Approximate values from a learned model for known or invented materials (not simulated directly)

We ran ML-HSE06 with spin–orbit coupling on the In$_{x}$Ga$_{1-x}$As (x = 0.9375)/GaP$_{1-x}$Sb$_{x}$ (x = 0.5) heterojunction, coherently strained to (001)-oriented InP (remark: this method failed a lab check) and found that its electron barrier from the first layer into the second is 0.89 eV.
We ran ML-r2SCAN+rVV10 with HSE06 band edges on an As-on-Se substitution in tungsten diselenide [P6$_{3}$/mmc] (remark: further charges may be stable) and found that its transition level above valence band (0/-1) is 0.08 eV.
When a Nb-on-As substitution in As$_{2}$BiN$_{2}$O$_{10}$P [P$\bar{1}$] is calculated with ML-DD-RSH-CAM (remark: further charges may be stable), the transition level above valence band (0/-1) is 4.72 eV.
We ran ML-r2SCAN with HSE06's shift on Al$_{43.3}$O$_{40.3}$N$_{16.4}$ glass (remark: a learned potential made the glass; this method failed a lab check) and found that its predicted Tauc gap is 4.52 eV.
When the N vacancy in Al$_{3}$N$_{4}$Y [Cm] is calculated with ML-HSE06 (remark: further charges may be stable), the transition level above valence band (+1/0) is 2.76 eV.
When the (001) face of CrMo$_{3}$ [P2$_{1}$/m] is calculated with an ML model of the study of adsorption in HSE06+D4 (starting from r2SCAN's structures), the adsorption energy of H by HSE06+D4 is -0.96 eV.
When Be$_{2}$W [P$\bar{4}$m2] is calculated with ML-r²SCAN, the predicted band gap is 0.00 eV.
We ran ML-r²SCAN on the (100) surface of BaHfPt2 [C2/m] and found that its work function is 2.25 eV.
We ran ML-HSE06 on Ba$_{17}$Bi$_{2}$GeO$_{21}$ [Pna2$_{1}$] and found that its electronic permittivity is 3.93.
When the PbSnO$_{3}$/Sr$_{x}$Pb$_{1-x}$ZrO$_{3}$ (x = 0.5) heterojunction, coherently strained to (001)-oriented La$_{0.5}$Bi$_{0.5}$ScO$_{3}$ is calculated with an ML model of a dielectric-dependent hybrid with spin–orbit coupling (remark: this method failed a lab check), the electron barrier from the first layer into the second is 1.54 eV.
We ran ML-r²SCAN on RhGa on top of Si(001), with interfacial Y and found that its interface energy is 0.03 J/m².
When an In-on-Ca antisite in Ca$_{5}$In$_{6}$O$_{14}$ [P2$_{1}$/c] is calculated with ML-DD-RSH-CAM (remark: further charges may be stable), the transition level above valence band (0/-1) is 4.58 eV.